Estimates, from a fitted model

# ML-estimated fundamental band gap [eV]; ML-estimated average volume per atom [Å³]; ML-estimated melting point T_m [K]
SrLiAl3Te2Se4, 2.83, 26.5, 1274
K3LaCl6, 6.43, 32.2, 939
Te0.96Se0.04, 0.36, 33.7, 664
Cd0.97Cu0.03O, 2.42, 13.00, 1558
RuC0.84Ge0.16, 0.67, 10.65, 1852
Cs2NaPO4, 5.92, 18.10, 1209
Rb0.67Cs0.33PbI3, 1.96, 44.0, 707
SrCa3.5Ba1.5S6, 3.94, 26.0, 2165
Ba2CoGe2S7, 2.44, 25.3, 1353
Cu3NbS3.69Se0.31, 2.50, 20.4, 1392
Cs3Bi0.97Sb1.03Br9, 2.38, 38.5, 926
KTi0.16W1.84O6, 3.25, 14.47, 1287
NaGd0.9Sc0.1S2, 3.52, 22.8, 1757
In0.18Ga0.82As [F-43m], 1.15, 23.5, 1315
Al0.135Ga0.365In0.425K0.075P, 1.96, 22.9, 1300
Li7Co2O6 [#15], 1.72, 9.71, 1381
Fe2(SO3)3, 3.47, 12.93, 850
Ge3H9CoN6, 3.57, 10.18, 680
Ag2SrGeSe4, 1.38, 25.3, 1119
BaScCuTe3, 1.00, 28.9, 1436
Ca2TaAs3, 0.85, 24.4, 1656
Na2CdNb2Se11, 1.45, 25.8, 933
AgAs3O8, 2.91, 12.02, 1004
Mg0.64Cd0.36Se, 3.12, 26.6, 1448
NaK0.5Ga0.5S2, 2.98, 24.5, 937
Cs4Zr2Te17P5, 0.97, 36.6, 901
Te0.6WSe1.4, 1.38, 21.9, 1567
Ag2Se0.96S0.04 [#19], 0.29, 20.1, 1113
Ti0.78Ge0.22O2, 3.13, 10.63, 1799
Ni(HS)2, 1.75, 13.14, 843
Fe0.8Pt0.2SbS, 0.33, 17.79, 1260
NaSc0.58Sb1.42O4, 3.64, 14.09, 1249